Estimates, from a fitted model

# ML-estimated bulk modulus [GPa]; ML-estimated shear modulus [GPa]
Ni2CeP2 | 110 72
EuCdFeAsF3 | 61 28.6
Mg2ZnAs2 | 55 32.1
Mg0.53Co2.47O4 | 217 80
Hf2Te0.2Se0.8 | 117 60
Cr2Pd | 176 75
Cs1.8Rb0.2Ge2S5 | 14.3 7.9
diphosphorus trisulfide (P2S3) | 13.7 11.0